Values estimated by a neural network for materials that may not exist.

Al2O3 with a WSi3 metal gate; ML-DFT (r2SCAN) (remark: a learned potential made the glass; this method failed a lab check); eWF 4.19 eV
ZrO2 with a CdTl metal gate, interfacial oxygen 2 nm⁻²; ML-DFT (r2SCAN) (remark: a learned potential made the glass; this method failed a lab check); eWF 4.41 eV
Al2O3 with a largely disordered LuIr metal gate; ML-DFT (r2SCAN) (remark: a learned potential made the glass; this method failed a lab check); eWF 3.60 eV
ZrO2 with a TlNb metal gate; ML-DFT (r2SCAN) (remark: a learned potential made the glass; this method failed a lab check); eWF 4.04 eV